Predictions of a model fitted to DFT for materials that may not exist (not calculations):

At the ML-HSE06 hybrid DFT level, Ca6Se5Te in C2/m, monoclinic shows an ε∞ of 5.14.
According to ML-HSEsol, K2SeBr6 in I4/m has an ε∞ of 4.48.
At the ML-r2SCAN meta-GGA level, Bi4Te3S3 in Cm, monoclinic shows a clamped-ion permittivity ε∞ computed with the r2SCAN functional of 17.3.
At the ML-r2SCAN meta-GGA level, ZnTa2N4 in R-3 shows a clamped-ion permittivity ε∞ computed with the r2SCAN functional of 6.26.
According to ML-r2SCAN meta-GGA, rubidium beryllium borate fluoride (RbBe2(BO3)F2) in R32, rhombohedral has an ε∞ of 2.15.
According to ML-HSE06 hybrid DFT, NaSr2ReO6 in P21/c, monoclinic has an ε∞ of 3.82.
At the ML-r2SCAN+U and HSE06 level, CoSn(PO4)2 in P-1, triclinic shows an ε∞ of 2.93.
At the ML-r2SCAN+U and HSE06 level, Sr2CrSbO6 in P-421m, tetragonal shows an ε∞ of 4.04.
At the ML-r2SCAN+U and HSE06 level, TiCu2Si4AgO13 in C2/m shows an ε∞ of 3.58.
According to ML-HSE06 hybrid DFT, Ag2Ti4O9 in C2/m, monoclinic has an ε∞ of 4.67.
At the ML-HSE06, on the structure from r2SCANh level, CdMg3Ge4As8 in P-4, tetragonal shows a high-frequency dielectric constant (HSE06) of 10.0.
At the ML-r2SCAN and r2SCAN+rVV10 level, SbTaF8 in P21/m, monoclinic shows an ε∞ of 2.62.
According to ML-r2SCAN+U and HSE06, Mn4Cs2O9 in P-3c1, trigonal has an ε∞ of 4.71.
At the ML-r2SCAN meta-GGA level, HfZr2Mo6Se18 in Pa-3, cubic shows a clamped-ion permittivity ε∞ computed with the r2SCAN functional of 13.4.
At the ML-HSE06 hybrid DFT level, monocalcium gallate (CaGa2O4) in P63, hexagonal shows an ε∞ of 3.02.
At the ML-HSE06 hybrid DFT level, SrCa2Al2N4 in P4/m, tetragonal shows an ε∞ of 4.85.